## NbBiSr2Ba2O (I4mm)
ML-r2SCAN+rVV10 results
upper limit of the phonon spectrum: 369 1/cm

## HgAg2SiSe2S2 (C2)
ML-DFT-r2SCAN results
upper limit of the phonon spectrum: 516 1/cm

## YSc4Mg2 (Cmmm)
ML-DFT-r2SCAN results
upper limit of the phonon spectrum: 263 1/cm

## FeNi4S4 (I-42m)
ML-DFT-r2SCAN results
upper limit of the phonon spectrum: 380 1/cm

## NaLiNiAsO4F (P21/c)
ML-r2SCAN+U results
upper limit of the phonon spectrum: 918 1/cm

## SnHfTe4 (Cmc21)
ML-r2SCAN+rVV10 results
upper limit of the phonon spectrum: 202 1/cm

## Mg2Al6CdGe3P12 (P-1)
ML-DFT-r2SCAN results
upper limit of the phonon spectrum: 476 1/cm

## C16H10CdGe6S2 (P-1)
ML-r2SCAN+rVV10 results
upper limit of the phonon spectrum: 3038 1/cm

## HHoP4O12 (R3)
ML-DFT-r2SCAN results
upper limit of the phonon spectrum: 2684 1/cm

## Mn3Ca4O10 (Amm2)
ML-r2SCAN+U results
upper limit of the phonon spectrum: 827 1/cm

## Cu2ZnTl6Mn3S12 (P4/nmm)
ML-DFT-r2SCAN results
upper limit of the phonon spectrum: 388 1/cm

## PtSnTaHfF12 (P-1)
ML-DFT-r2SCAN results
upper limit of the phonon spectrum: 697 1/cm

## SnAu2Ti2As (I-42d)
ML-DFT-r2SCAN results
upper limit of the phonon spectrum: 245 1/cm

## Ga2In2La9Se9N7 (Cm)
ML-DFT-r2SCAN results
upper limit of the phonon spectrum: 626 1/cm

## W2SrBaO8 (I-4m2)
ML-DFT-r2SCAN results
upper limit of the phonon spectrum: 964 1/cm

## germanium carbide (P63)
ML-DFT-r2SCAN results
upper limit of the phonon spectrum: 924 1/cm

## GdRbO2 (P21/c)
ML-DFT-r2SCAN results
upper limit of the phonon spectrum: 543 1/cm

## TiFeNdCaO6 (R3)
ML-r2SCAN+U results
upper limit of the phonon spectrum: 761 1/cm

## MgCoO3 (Pnma)
ML-r2SCAN+U results
upper limit of the phonon spectrum: 720 1/cm

## Chevrel-phase lanthanum molybdenum sulfide
ML-DFT-r2SCAN results
upper limit of the phonon spectrum: 431 1/cm

## Dy8Tb4As6Se9 (C2/m)
ML-DFT-r2SCAN results
upper limit of the phonon spectrum: 240 1/cm

## LiGaSe2 (I-42d)
ML-r2SCAN+rVV10 results
upper limit of the phonon spectrum: 385 1/cm

## Rh3Y (R-3m)
ML-DFT-r2SCAN results
upper limit of the phonon spectrum: 267 1/cm

## Sc2RuAl3 (P63/mmc)
ML-DFT-r2SCAN results
upper limit of the phonon spectrum: 405 1/cm